Machine-learning estimates, not calculations

Calculations on the orthorhombic LaRh(010)/orthorhombic FeAl3Si2(110) interface with estimated r2SCAN+rVV10 yield a W_sep of 1.99 J/m2. Calculations on the orthorhombic PtGe2(101)/cubic InAs(110) interface with estimated r2SCAN+rVV10 (remark: this method failed a lab check: work of separation) yield a W_sep of 1.24 J/m2. With estimated r2SCAN+rVV10, we obtain for the hexagonal GaS(0001)/rhombohedral RbLaO2(0001) interface a W_sep of 0.21 J/m2. Calculations on Pm-3n V3Si(110) on Pm-3m SrTiO3(110) with estimated r2SCAN+rVV10 (remark: this method failed a lab check: work of separation) yield a W_sep of 2.58 J/m2. With estimated r2SCAN+rVV10, we obtain for the cubic ZnTe(100)/cubic MgSe(100) interface a W_sep of 0.37 J/m2. Calculations on Pnma PtSi(100) on P6/mmm CoSn(20-21) with estimated r2SCAN+rVV10 yield a W_sep of 2.54 J/m2. With estimated r2SCAN+rVV10, we obtain for Pm-3m ZrRh3(110) on Cmcm SrSn(111) a W_sep of 2.9 J/m2. Calculations on the α-Tl(10-10)/cubic ScAs(100) interface with estimated r2SCAN+rVV10 yield a W_sep of 0.76 J/m2. Calculations on Fd-3m TiW(110) [bcc (110)] on F-43m GaP(110) with estimated r2SCAN+rVV10 (remark: this method failed a lab check: work of separation) yield a W_sep of 2.84 J/m2. Calculations on the α-Tl(0001)/orthorhombic Ba2ZnBi2(010) interface with estimated r2SCAN+rVV10 (remark: this method failed a lab check: work of separation) yield a W_sep of 0.69 J/m2. With estimated r2SCAN+rVV10, we obtain for P-62m Pd2Ge(11-21) on P-62m Pd2Si(11-21) a W_sep of 3.07 J/m2. With estimated r2SCAN+rVV10, we obtain for P4/nmm InBi(001) on Fm-3m TiN(100) a W_sep of 0.7 J/m2. With estimated r2SCAN+rVV10, we obtain for R-3m RbHoS2(0001) on I41/a BaMoO4(101) a W_sep of 0.66 J/m2. Calculations on the face-centered cubic Au(100)/hexagonal C(0001) interface with estimated r2SCAN+rVV10 yield a W_sep of 0.49 J/m2. Calculations on the tetragonal TaRu(101)/cubic Co2MnGa(100) interface with estimated r2SCAN+rVV10 yield a W_sep of 4.89 J/m2. With estimated r2SCAN+rVV10, we obtain for the tetragonal MoO2(101)/tetragonal CuAu(001) interface a W_sep of 2.21 J/m2. Calculations on the hexagonal BaAgP(10-10)/cubic C(111) interface with estimated r2SCAN+rVV10 yield a W_sep of 1.19 J/m2. Calculations on the CaF2-type NiSi2(110)/B1 NaI(110) interface with estimated r2SCAN+rVV10 (remark: this method failed a lab check: work of separation) yield a W_sep of 0.33 J/m2. With estimated r2SCAN+rVV10, we obtain for the tetragonal Cs2HgO2(001)/λ-LaBO3(101) interface a W_sep of 0.55 J/m2. Calculations on the hexagonal Nb2AlC(10-10)/cubic ZrN(100) interface with estimated r2SCAN+rVV10 yield a W_sep of 1.61 J/m2. Calculations on the TaN(10-10) (P-6m2)/orthorhombic CoGe2(110) interface with estimated r2SCAN+rVV10 yield a W_sep of 1.95 J/m2. Calculations on the trigonal Mg3Sb2(0001)/α-B6O(0001) interface with estimated r2SCAN+rVV10 yield a W_sep of 1.46 J/m2. Calculations on the cubic Laves phase YRh2(111)/hexagonal BeO(0001)B interface with estimated r2SCAN+rVV10 (remark: this method failed a lab check: work of separation) yield a W_sep of 2.75 J/m2. With estimated r2SCAN+rVV10, we obtain for C2/c SrAl4O7(001) on Pnma YF3(010) a W_sep of 1.68 J/m2. With estimated r2SCAN+rVV10, we obtain for the L12 ThRh3(100)/cubic TiN(100) interface a W_sep of 3.81 J/m2. Calculations on R-3 Mo3Te4(01-12) on I4/mmm La2O2Te(101) with estimated r2SCAN+rVV10 (remark: this method failed a lab check: work of separation) yield a W_sep of 0.46 J/m2. With estimated r2SCAN+rVV10, we obtain for Mg(0001) on top of Ga2O3(0001) (corundum type) (remark: this method failed a lab check: a work of adhesion's change between two substrates) a W_sep of 1.86 J/m2. With estimated r2SCAN+rVV10, we obtain for P63/mmc Ti(0001) on Fm-3m SrTe(100) (remark: this method failed a lab check: work of separation) a W_sep of 1.14 J/m2. With estimated r2SCAN+rVV10, we obtain for the hexagonal Ru(0001)/monoclinic Pt3Si(110) interface a W_sep of 4.6 J/m2. With estimated r2SCAN+rVV10, we obtain for the cubic HfW2(100)/hexagonal AuSn(10-10) interface a W_sep of 3.54 J/m2. With estimated r2SCAN+rVV10, we obtain for the orthorhombic FeSe2(001)/orthorhombic BiTaO4(100) interface a W_sep of 1.4 J/m2. With estimated r2SCAN+rVV10, we obtain for Pm-3m HfIr3(100) on I-42d CuPN2(101) (remark: this method failed a lab check: work of separation) a W_sep of 3.58 J/m2.